ML-r2SCAN+rVV10 predicts that glassy Si0.59Ge0.3Al0.11O1.95 (remark: a learned potential made the glass) has a density ρ of 2.71 g/cm^3.
ML-r2SCAN+rVV10 predicts that glassy P0.37In0.32Sn0.31O2.02 (remark: a learned potential made the glass) has a density ρ of 5.08 g/cm^3.